A fitted model's guesses for known or invented materials (not simulated directly)

With ML-r²SCAN+rVV10 with HSE06 band edges, we obtain for BaZn₂P₂ (0001) [P3̄m1] on AlAs (111)A a conduction offset (film less substrate) of -0.47 eV. With ML-r²SCAN+rVV10 with HSE06 band edges, we obtain for HfSiO₄ (110) on Ba₂HfS₄ (001) a conduction offset (film less substrate) of 2.69 eV. With ML-r²SCAN+rVV10 with HSE06 band edges, we obtain for Cs₂PtCl₆ (110) on AlP (110) a conduction offset (film less substrate) of -0.49 eV. With ML-r²SCAN+rVV10 with HSE06 band edges, we obtain for PtS (110) on Ba₃As₂O₈ (011̄5) a conduction offset (film less substrate) of -1.72 eV. Calculations on NaScO₂ (101̄4) on Bi₂S₃ (100) with ML-r²SCAN+rVV10 with HSE06 band edges yield a conduction offset (film less substrate) of 3.45 eV. Calculations on Ga₂S₃ (010) on NaHoS₂ (101̄4) with ML-r²SCAN+rVV10 with HSE06 band edges (remark: 4f levels left out) yield a conduction offset (film less substrate) of 0.35 eV. Calculations on CdCl₂ (0001) on SnO₂ (100) with ML-r²SCAN+rVV10 with HSE06 band edges yield a conduction offset (film less substrate) of 2.36 eV. Calculations on YNiBi (110) on In₂S₃ (001) with ML-r²SCAN+rVV10 with HSE06 band edges yield a conduction offset (film less substrate) of 0.23 eV. With ML-r²SCAN+rVV10 with HSE06 band edges, we obtain for Si (100) on ZnGa₂O₄ (110) a conduction offset (film less substrate) of 0.08 eV. Calculations on Pm-3m SrTiO3(110) on Fd-3m Si(100), fit 4 with ML-r²SCAN+rVV10 with HSE06 band edges yield a conduction offset (film less substrate) of -0.64 eV. Calculations on AlInAs₂ (001) [zincblende (100)] on CsAgO (110), lattice match 2 with ML-r²SCAN+rVV10 with HSE06 band edges yield a conduction offset (film less substrate) of 0.10 eV. Calculations on YPO₄ (110) on HfSiO₄ (101), lattice match 3 with ML-r²SCAN+rVV10 with HSE06 band edges yield a conduction offset (film less substrate) of -0.27 eV. Calculations on Bi₂O₂Se (103) on CuGaSe₂ (110) with ML-r²SCAN+rVV10 with HSE06 band edges yield a conduction offset (film less substrate) of -1.13 eV. With ML-r²SCAN+rVV10 with HSE06 band edges, we obtain for BaF₂ (110) on CuGaSe₂ (110), lattice match 2 a conduction offset (film less substrate) of 2.75 eV. With ML-r²SCAN+rVV10 with HSE06 band edges, we obtain for tetragonal ZrO₂ (001) on La₄Ti₃O₁₂ (101̄4) a conduction offset (film less substrate) of 0.49 eV. Calculations on P63mc CdS(10-10) on P-3m1 SnS2(0001), fit 2 with ML-r²SCAN+rVV10 with HSE06 band edges yield a conduction offset (film less substrate) of 0.85 eV. Calculations on Hg₂GeSe₄ (001) on tetragonal PbTiO₃ (100) with ML-r²SCAN+rVV10 with HSE06 band edges yield a conduction offset (film less substrate) of -1.54 eV. Calculations on SnSe (111) [Cmcm] on BaTe (100) with ML-r²SCAN+rVV10 with HSE06 band edges yield a conduction offset (film less substrate) of -0.84 eV. Calculations on BaSrTi₂O₆ (100) [perovskite (110)] on BP (110) with ML-r²SCAN+rVV10 with HSE06 band edges yield a conduction offset (film less substrate) of -1.45 eV. With ML-r²SCAN+rVV10 with HSE06 band edges, we obtain for Li₂O (111) on FeP₂ (001) a conduction offset (film less substrate) of 3.10 eV. Calculations on Fm-3m ScN(100) on C2/c LaNbO4(22-1) with ML-r²SCAN+rVV10 with HSE06 band edges yield a conduction offset (film less substrate) of -1.46 eV. With ML-r²SCAN+rVV10 with HSE06 band edges, we obtain for NaCl (100) on TeO₃ (011̄2) a conduction offset (film less substrate) of 4.85 eV. With ML-r²SCAN+rVV10 with HSE06 band edges, we obtain for CaTiO₃ (001) on MgO (100) a conduction offset (film less substrate) of -3.38 eV. With ML-r²SCAN+rVV10 with HSE06 band edges, we obtain for HfS₂ (0001) on SnO₂ (110) a conduction offset (film less substrate) of 1.15 eV.